Machine-learning estimates, not calculations

Ag5SbS4 (110) [Cmc21] grown on KInTe2 (100) [I4/mcm] / estimated r²SCAN+rVV10 / work of separation (WoS) 0.75 J m⁻²
Ni3Si (100) [Pm-3m] grown on CaSnO3 (010) [Pnma] / estimated r²SCAN+rVV10 (remark: this method failed a lab check: work of separation) / work of separation (WoS) 2.47 J m⁻²
Nb2Se (001) [C2/m] grown on PtS (101) [P42/mmc] / estimated r²SCAN+rVV10 (remark: this method failed a lab check: work of separation) / work of separation (WoS) 1.39 J m⁻²
Ta4N5 (100) [I4/m] grown on ThNi2 (10-11) [P6/mmm] / estimated r²SCAN+rVV10 / work of separation (WoS) 2.61 J m⁻²
Cs (111) [Im-3m] grown on In (101) [I4/mmm] / estimated r²SCAN+rVV10 / work of separation (WoS) 0.66 J m⁻²
Ru2Si (001) [Pnma] grown on LiF (100) [Fm-3m] / estimated r²SCAN+rVV10 (remark: this method failed a lab check: work of separation) / work of separation (WoS) 0.3 J m⁻²
Pm-3m LaPd3(111) on P6/mmm YSi2(10-11) / estimated r²SCAN+rVV10 / work of separation (WoS) 2.47 J m⁻²
ScPt3 (100) [Pm-3m] grown on TlCl (110) [Pm-3m] / estimated r²SCAN+rVV10 (remark: this method failed a lab check: work of separation) / work of separation (WoS) 1.12 J m⁻²
MoC (10-10) [P-6m2] grown on MnAs (10-10) [P63/mmc] / estimated r²SCAN+rVV10 / work of separation (WoS) 2.31 J m⁻²
NbAs (001) [I41md] grown on FeP2 (010) [Pnnm] / estimated r²SCAN+rVV10 (remark: this method failed a lab check: work of separation) / work of separation (WoS) 4.11 J m⁻²
SrNbO3 (100) [Pnma] grown on Cu3NbSe4 (110) [P-43m] / estimated r²SCAN+rVV10 (remark: this method failed a lab check: work of separation) / work of separation (WoS) 1.16 J m⁻²
Ti5Si4 (100) [P41212] grown on Mo3Ge (111) [Pm-3n] / estimated r²SCAN+rVV10 / work of separation (WoS) 4.52 J m⁻²
I-42d AgAlSe2(110) on P63mc CdBr2(0001) [4H polytype] / estimated r²SCAN+rVV10 / work of separation (WoS) 0.18 J m⁻²
Ti3AlC (111) [Pm-3m] grown on VH2 (111) [Fm-3m] / estimated r²SCAN+rVV10 / work of separation (WoS) 3.88 J m⁻²
BaAg5 (11-21) [P6/mmm] grown on NiS (10-11) [R3m] / estimated r²SCAN+rVV10 / work of separation (WoS) 1.51 J m⁻²
Ru (0001) [P63/mmc] grown on Co2FeAl (110) [Fm-3m] / estimated r²SCAN+rVV10 / work of separation (WoS) 4.82 J m⁻²
Fe4N (100) [Pm-3m] grown on SmSF (001) [P4/nmm] / estimated r²SCAN+rVV10 (remark: this method failed a lab check: work of separation) / work of separation (WoS) 2.37 J m⁻²
Nb3Te (110) [Pm-3n] grown on TaAs (103) [I41md] / estimated r²SCAN+rVV10 / work of separation (WoS) 3.55 J m⁻²
P63/mmc Ti2GaN(10-10) on Pm-3m ErMg(110) / estimated r²SCAN+rVV10 / work of separation (WoS) 1.96 J m⁻²
Nb2GaC (0001) [P63/mmc] grown on NbGa3 (101) [I4/mmm] / estimated r²SCAN+rVV10 / work of separation (WoS) 4.08 J m⁻²
InSe (0001) [P63/mmc] grown on BaAl2O4 (0001) [P6322] / estimated r²SCAN+rVV10 / work of separation (WoS) 0.28 J m⁻²
Ni2B (110) [I4/mcm] grown on AgCuS (100) [Cmcm] / estimated r²SCAN+rVV10 (remark: this method failed a lab check: work of separation) / work of separation (WoS) 2.53 J m⁻²
CoSi2 (110) [Fm-3m] grown on Sc2S3 (001) [Fddd] / estimated r²SCAN+rVV10 (remark: this method failed a lab check: work of separation) / work of separation (WoS) 1.55 J m⁻²
Bi (01-12) [R-3m] grown on Si (111) [Fd-3m] / estimated r²SCAN+rVV10 (remark: this method failed a lab check: work of separation) / work of separation (WoS) 1.82 J m⁻²
Bi2Te2Se (0001) [R-3m] grown on RbSmS2 (0001) [R-3m] / estimated r²SCAN+rVV10 / work of separation (WoS) 0.24 J m⁻²
FePt (001) [P4/mmm] grown on TaAs (101) [I41md] / estimated r²SCAN+rVV10 / work of separation (WoS) 4.16 J m⁻²
Zr (0001)/GaPO4 (01−12) (berlinite structure) interface / estimated r²SCAN+rVV10 (remark: this method failed a lab check: a work of adhesion's change between two substrates) / interfacial cleavage energy 2.51 J m⁻²
La (001)/CaWO4 (112) (scheelite structure) interface / estimated r²SCAN+rVV10 (remark: this method failed a lab check: a work of adhesion's change between two substrates) / interfacial cleavage energy 1.19 J m⁻²
I4/mcm Cr5B3(112) on R-3m HgIn(10-14) / estimated r²SCAN+rVV10 / work of separation (WoS) 2.66 J m⁻²
Mo2GaC (0001) [P63/mmc] grown on Ge (110) [Fd-3m] / estimated r²SCAN+rVV10 (remark: this method failed a lab check: work of separation) / work of separation (WoS) 3.67 J m⁻²
HgIn (11-20) [R-3m] grown on Mg (10-10) [P63/mmc] / estimated r²SCAN+rVV10 / work of separation (WoS) 1.34 J m⁻²
RbLuO2 (0001) [R-3m] grown on RbDyO2 (10-14) [R-3m] / estimated r²SCAN+rVV10 / work of separation (WoS) 0.31 J m⁻²